crystal & symmetry & theory & hole mass [m_e] \\
\hline
Sr2ZrGeO6 & I4/m & ML-r²SCAN & 1.94 \\
Cs7O2IF2 & I4/mmm & ML-r2SCAN+rVV10 & 1.83 \\
LiBiCd2F8 & I4/mmm & ML-r²SCAN & 3.22 \\
GaInSr2S5 & Cmc21 & ML-r²SCAN & 1.71 \\
NaPaSe2S & Cmcm & ML-r2SCAN+rVV10 & 0.93 \\
PuCsH2Br8 & P-1 & ML-r2SCAN+rVV10 & 5.5 \\
Pt4Ra7O15 & Pc & ML-r²SCAN & 10.3 \\
Li18SrBa4O17 & Cc & ML-r²SCAN & 4.9 \\
Ag3Mg2CaNaF10 & Imma & ML-r²SCAN & 14.1 \\
TaEuO4 & Cm & ML-r²SCAN & 4.4 \\
Dy2Mg2In4Ge4Te5O29 & C2/m & ML-r²SCAN & 4.4 \\
PtBa2Si2O7 & P-421m & ML-r²SCAN & 6.4 \\
Cr2Se2ICl & P1 & ML-r2SCAN+rVV10 & 1.06 \\
CrNaP2O3S4 & C2 & ML-r2SCAN+rVV10 & 3.5 \\
CrK3N3 & Cmc21 & ML-r²SCAN & 4.3 \\
W2Se3S4 & C2 & ML-r²SCAN & 1.16 \\